Surrogate-model predictions

{"compound": "cubic Ta(100) with a cubic Ni3Ge(111) overlayer", "method": "ML-estimated r2SCAN+rVV10", "W_sep [J m-2]": 4.36}
{"compound": "cubic MgAl2O4(110) with a rhombohedral BaTiO3(11-20) overlayer", "method": "ML-estimated r2SCAN+rVV10", "W_sep [J m-2]": 2.63}
{"compound": "cubic NbIr3(100) with a cubic LaZn(110) overlayer", "method": "ML-estimated r2SCAN+rVV10", "W_sep [J m-2]": 4.19}
{"compound": "P-3m1 Sm2O2S(01-11) on Fm-3m ZrO2(111)", "method": "ML-estimated r2SCAN+rVV10", "W_sep [J m-2]": 1.18}
{"compound": "hexagonal PbI2(0001) [4H polytype] with a rhombohedral KNdTe2(0001) overlayer", "method": "ML-estimated r2SCAN+rVV10", "W_sep [J m-2]": 0.24}
{"compound": "cubic TbHg(111) with a rhombohedral Ni3C(10-14) overlayer", "method": "ML-estimated r2SCAN+rVV10", "W_sep [J m-2]": 3.62}
{"compound": "tetragonal MgGeAs2(100) with a hexagonal Mg(10-10) overlayer", "method": "ML-estimated r2SCAN+rVV10", "remark": "this method failed a lab check: work of separation", "W_sep [J m-2]": 1.33}
{"compound": "hexagonal WC(10-10) with a cubic Au(110) overlayer", "method": "ML-estimated r2SCAN+rVV10", "W_sep [J m-2]": 2.55}
{"compound": "cubic Cu3VS4(100) with a cubic TmTl(110) overlayer", "method": "ML-estimated r2SCAN+rVV10", "remark": "this method failed a lab check: work of separation", "W_sep [J m-2]": 1.79}
{"compound": "tetragonal Ga2AsP(100) [zincblende (110)] with a cubic Pr2O3(110) overlayer", "method": "ML-estimated r2SCAN+rVV10", "W_sep [J m-2]": 1.54}
{"compound": "tetragonal PbClF(001) with a cubic LaTe(100) overlayer", "method": "ML-estimated r2SCAN+rVV10", "remark": "this method failed a lab check: work of separation", "W_sep [J m-2]": 0.39}
{"compound": "orthorhombic CaAg(111) with a cubic Ag(111) overlayer", "method": "ML-estimated r2SCAN+rVV10", "W_sep [J m-2]": 1.78}